Estimated by a model fitted to DFT

Rh(111) in contact with Re-terminated ReB$_2$(0001) by ML-r2SCAN+rVV10 (remark: this method has passed no lab check, and failed one on pairs that react) → work of separation 5.39 J/m²
film of hexagonal Zr(10$\bar{1}$0) on rhombohedral B(01$\bar{1}$2) by ML-r2SCAN+rVV10 (remark: this method failed a lab check: work of separation) → work of separation 5.28 J/m²
Im-3m Li(110) on C2/m AlNbO4(001) by ML-r2SCAN+rVV10 (remark: this method failed a lab check: work of separation) → work of separation 1.14 J/m²
film of monoclinic CoGe(110) on cubic NiMnSb(111) by ML-r2SCAN+rVV10 → work of separation 3.38 J/m²
Pm-3m SrHg(111) on P4/nmm LaOBr(001) by ML-r2SCAN+rVV10 (remark: this method failed a lab check: work of separation) → work of separation 0.44 J/m²
film of orthorhombic Rb$_2$Se$_3$(110) on tetragonal BaS$_3$(101) by ML-r2SCAN+rVV10 → work of separation 0.56 J/m²
I4/mmm TiAl3(101) on Pbcn V2C(110) by ML-r2SCAN+rVV10 → work of separation 4.66 J/m²
film of cubic Ca(111) on zinc-blende BeTe(110) by ML-r2SCAN+rVV10 (remark: this method failed a lab check: work of separation) → work of separation 0.87 J/m²
film of ε-GaSe(0001) on cubic KCl(100) by ML-r2SCAN+rVV10 → work of separation 0.2 J/m²
Fm-3m TaC(100) on Pnnm PtGe2(101) by ML-r2SCAN+rVV10 → work of separation 1.97 J/m²
film of tetragonal BaNb$_7$O$_9$(001) on cubic SrTl(110) by ML-r2SCAN+rVV10 → work of separation 1.4 J/m²
P-6m2 WC(10-10) on Pm-3m CsAu(100) by ML-r2SCAN+rVV10 (remark: this method failed a lab check: work of separation) → work of separation 1.27 J/m²
I4/mcm Zr2Ni(101) on Pbam Ru5Si3(010) by ML-r2SCAN+rVV10 → work of separation 4.59 J/m²
film of hexagonal NbN(10$\bar{1}$0) on B2 YAg(110) by ML-r2SCAN+rVV10 → work of separation 2.63 J/m²
film of tetragonal Hf$_2$Si(101) on rhombohedral RbNdO$_2$(10$\bar{1}$4) by ML-r2SCAN+rVV10 (remark: this method failed a lab check: work of separation) → work of separation 1.21 J/m²
P6/mmm ZrB2(0001) on Fm-3m Co(111) by ML-r2SCAN+rVV10 → work of separation 5.03 J/m²